Estimates for ideal, clean interfaces

Within estimated r²SCAN+rVV10, Au2O3(100) [Fdd2] on a K2O(111) [Fm-3m] substrate is found to have a work of separation (WoS) of 1.58 J/m^2.
Pd2Ge(10-10) [P-62m] on a MoGe2(101) [Pnma] substrate was studied in estimated r²SCAN+rVV10, where its work of separation (WoS) equals 2.92 J/m^2.
Within estimated r²SCAN+rVV10, P-421m BaS3(001) on Fm-3m GeTe(100) is found to have a work of separation (WoS) of 0.27 J/m^2.
Within estimated r²SCAN+rVV10, SiC2N4(110) [Pn-3m] on a GaS(0001) [P63/mmc] substrate is found to have a work of separation (WoS) of 0.05 J/m^2.
Within estimated r²SCAN+rVV10, Pd20Te7(11-20) [R-3] on a ZnPtF6(01-12) [R-3] substrate (remark: this method failed a lab check: work of separation) is found to have a work of separation (WoS) of 0.77 J/m^2.
Co2FeSi(111) [Fm-3m] on a ScAlN2(110) [Pmc21] [wurtzite (10-10)] substrate was studied in estimated r²SCAN+rVV10 (remark: this method failed a lab check: work of separation), where its work of separation (WoS) equals 2.69 J/m^2.
NiSb2(010) [Pnnm] on a CdCN2(01-12) [R-3m] substrate was studied in estimated r²SCAN+rVV10 (remark: this method failed a lab check: work of separation), where its work of separation (WoS) equals 0.45 J/m^2.
Rh(100) [Fm-3m] on an Y2C3(100) [I-43d] substrate was studied in estimated r²SCAN+rVV10, where its work of separation (WoS) equals 3.62 J/m^2.
Within estimated r²SCAN+rVV10, ZrC(100) [Fm-3m] on a KCuO2(010) [Cmcm] substrate (remark: this method failed a lab check: work of separation) is found to have a work of separation (WoS) of 0.29 J/m^2.
Within estimated r²SCAN+rVV10, Y4C5(100) [Pbam] on a Mo3Ge(111) [Pm-3n] substrate is found to have a work of separation (WoS) of 2.51 J/m^2.
YB12(111) [Fm-3m] on a Nb2GaC(0001) [P63/mmc] substrate was studied in estimated r²SCAN+rVV10, where its work of separation (WoS) equals 7.99 J/m^2.
Al4C3(0001) [R-3m] on a Ba3P2O8(0001) [R-3m] substrate was studied in estimated r²SCAN+rVV10, where its work of separation (WoS) equals 0.41 J/m^2.
Within estimated r²SCAN+rVV10, ScB2(11-20) [P6/mmm] on a BaAg5(10-10) [P6/mmm] substrate is found to have a work of separation (WoS) of 2.08 J/m^2.
P-3m1 PdTe2(0001) on P6422 TaSi2(10-11) was studied in estimated r²SCAN+rVV10, where its work of separation (WoS) equals 1.6 J/m^2.
Within estimated r²SCAN+rVV10, the B-terminated rhombohedral MoB2-structured MoB2(0001)/W(110) interface (remark: this method has passed no lab check, and failed one on pairs that react) is found to have an interfacial cleavage energy of 5.23 J/m^2.
GeSb2Te4(0001) [R-3m] on a Ba2Bi2O5(10-1) [P21/c] substrate was studied in estimated r²SCAN+rVV10, where its work of separation (WoS) equals 0.3 J/m^2.
Within estimated r²SCAN+rVV10, Immm Nb3B4(101) on P63/mmc La(0001) is found to have a work of separation (WoS) of 3.15 J/m^2.
Cu3Sn(100) [Pmmn] on a CuGaS2(101) [I-42d] substrate was studied in estimated r²SCAN+rVV10 (remark: this method failed a lab check: work of separation), where its work of separation (WoS) equals 0.89 J/m^2.
W(110) [Im-3m] on a Tb2O2Te(101) [I4/mmm] substrate was studied in estimated r²SCAN+rVV10 (remark: this method failed a lab check: work of separation), where its work of separation (WoS) equals 1.63 J/m^2.
Pm-3m TbZn(111) on P63/mmc Zr(10-11) was studied in estimated r²SCAN+rVV10, where its work of separation (WoS) equals 2.75 J/m^2.
the anti-CdI2-structured Ta2C(01−11)/Ti(0001) interface was studied in estimated r²SCAN+rVV10 (remark: this method has passed no lab check, and failed one on pairs that react), where its interfacial cleavage energy equals 4.41 J/m^2.
ZrN(100) [Fm-3m] on a PtSn(10-11) [P63/mmc] substrate was studied in estimated r²SCAN+rVV10, where its work of separation (WoS) equals 2.47 J/m^2.
Ru4Si3(001) [Pnma] on an InSe(0001) [R3m] substrate was studied in estimated r²SCAN+rVV10 (remark: this method failed a lab check: work of separation), where its work of separation (WoS) equals 0.74 J/m^2.
Within estimated r²SCAN+rVV10, P42/mnm TiO2(101) on P42/m La2Pd2O5(100) is found to have a work of separation (WoS) of 1.56 J/m^2.